film of Pnnm PtO₂(010) on R-3m RbLaS₂(10-14) by ML-r²SCAN+rVV10 with HSE06 band edges => valence offset (film less substrate) -0.04 eV
In₀.₆₈₇₅Ga₀.₃₁₂₅Sb/In₀.₆₈₇₅Al₀.₃₁₂₅Sb interface grown on Al₀.₆₂₅Ga₀.₃₇₅Sb(001) by ML-HSE06 + SOC (remark: this method failed a lab check) => electron barrier from the first layer into the second 0.41 eV
monolayer WSe₂ with an amorphous Y₀.₉Hf₀.₁O₁.₅₅ overlayer by ML-r²SCAN with hybrid band edges (remark: a learned potential made the glass; this method failed a lab check) => electron barrier 2.67 eV
MgBe₂S₃ [Pm-3n, #223], at a temperature of 300 K by ML-DFT-r2SCAN => isotopically pure lattice thermal conductivity 18.4 W/(m K)